Surrogate-model predictions

ML-estimated r2SCAN+rVV10 run on P4/mbm Nb3B2(111) on top of Pnma BaI2(001) (remark: this method failed a lab check: work of separation) finished: work of separation = 1.03 J/m²
ML-estimated r2SCAN+rVV10 run on Cu(001)/FeB-type TiB(210) (remark: this method has passed no lab check, and failed one on pairs that react) finished: work of separation = 3.65 J/m²
ML-estimated r2SCAN+rVV10 run on P-3m1 Er2O2Se(0001) on top of Pnnm Bi2O2S(110) finished: work of separation = 0.57 J/m²
ML-estimated r2SCAN+rVV10 run on Fm-3m PtSn2(111) on top of Pm-3m NiAl(110) finished: work of separation = 1.74 J/m²
ML-estimated r2SCAN+rVV10 run on P42/mnm MoO2(101) on top of R-3c GaF3(0001) (remark: this method failed a lab check: work of separation) finished: work of separation = 1.65 J/m²
ML-estimated r2SCAN+rVV10 run on P41212 SiO2(001) on top of Aea2 Si2CN4(100) finished: work of separation = 1.37 J/m²
ML-estimated r2SCAN+rVV10 run on R-3m Sr2NBr(10-11) on Pnnm Bi2O2S(021) finished: work of separation = 0.97 J/m²
ML-estimated r2SCAN+rVV10 run on I41md NbAs(001) on top of Pm-3m LaPb3(100) finished: work of separation = 2.86 J/m²
ML-estimated r2SCAN+rVV10 run on Pmmn TaNi3(001) on top of P4/mbm RbAlF4(100) (remark: this method failed a lab check: work of separation) finished: work of separation = 0.49 J/m²
ML-estimated r2SCAN+rVV10 run on Fm-3m RbCl(110) on top of C2/c GdNbO4(110) finished: work of separation = 0.81 J/m²
ML-estimated r2SCAN+rVV10 run on Pnnm NiSb2(101) on top of F-43m ZnTe(110) (remark: this method failed a lab check: work of separation) finished: work of separation = 0.62 J/m²
ML-estimated r2SCAN+rVV10 run on P63/mmc Co(10-11) on top of R-3m RbSmO2(0001) (remark: this method failed a lab check: work of separation) finished: work of separation = 0.51 J/m²